Estimates, from a fitted model

# ML-estimated polycrystalline Young's modulus [GPa]; ML-estimated highest zone-centre phonon frequency [cm⁻¹]; ML-estimated bulk modulus [GPa]; ML-estimated average atomic volume [Å³/atom]; ML-estimated total thermal conductivity [W/m·K]
ErHfTaTiNbC5 | 398 733 229 12.1 17
EuFe2As0.5P1.5 | 127 378 56 16.7 3.9
V2TeC | 155 691 128 14.1 14
orthorhombic Mn7N3 (Pnma, #62) | 219 596 144 10.5 8
Ta0.46Fe0.54 | 277 347 244 14.0 7.4
Ta4.89Ti3.11O0.02 | 104 273 149 17.8 13
cubic TiFeGe (F-43m, #216) | 198 331 154 14.2 5.7
cubic MoSbLa (Im-3m, #229) | 108 224 84 25 2.9
FeAl2 | 213 427 134 13.1 9
Ba0.92Ni4Sb1.78Sn10.22 | 103 208 80 23 17
Zr0.9Ge0.1O2 | 219 761 202 11.3 4.1
VCoCu | 198 295 171 12.0 28
Ti0.37V0.63C | 479 706 263 9.6 28
tetragonal PtSi2 (I4/mmm, #139) | 182 393 172 15.4 31
I3OV | 21.4 695 14.3 31 0.73
Hf1.89Ni2Sn1.11 | 198 246 158 16.8 14